Within ML-r2SCAN, FeLu₈O₈ (111) (Fm3̄m, #225) is found to have a vacuum work function of 3.25 eV. Within ML-PBEsol, the (11-20) surface of Cr3O (P6222) is found to have a vacuum work function of 4.20 eV. Within ML-r2SCAN, the (101) surface of Ba6Nb6FeWAu5 (I4/mmm) is found to have a vacuum work function of 2.60 eV. Within ML-r2SCAN, Fe₃Si₂Zn₃ (101̄) (P1̄, #2) is found to have a vacuum work function of 4.31 eV. Within ML-r2SCAN, MgRh₂Zr₃ (101̄0) (P3̄m1, #164) is found to have a vacuum work function of 3.48 eV. Within ML-r2SCAN, the (100) surface of La4Ru2Pd (Fdd2) is found to have a vacuum work function of 2.58 eV. Pd₃Sn₂Ti (0001) (P6₃/mmc, #194) was studied in ML-r2SCAN, where its vacuum work function equals 4.41 eV. Within ML-r2SCAN, B₂Ru₅ (113̄) (C2/c, #15) is found to have a vacuum work function of 4.94 eV.